Estimates for ideal, clean interfaces

estimated r2SCAN+rVV10 gives P6_222 niobium disilicide (0001) covered by P6/mmm tantalum diboride (0001) an interfacial work of separation of 5.2 J/m2.
estimated r2SCAN+rVV10 gives P4/nmm praseodymium oxyiodide (001) covered by Fm-3m copper(100) (remark: this method failed a lab check: work of separation) an interfacial work of separation of 0.4 J/m2.
estimated r2SCAN+rVV10 predicts that Pm-3m TbMg(110) on Fm-3m Ir(110) has an interfacial work of separation of 4.7 J/m2.
estimated r2SCAN+rVV10 gives Fm-3m potassium chloride (100) covered by I4/mmm TaNi2(112) (remark: this method failed a lab check: work of separation) an interfacial work of separation of 1.3 J/m2.